1. Xe (110) (Fm-3m) grown on ZnPtF6 (01-12) (R-3): ML-r2SCAN+rVV10 interface dipole -0.46 eV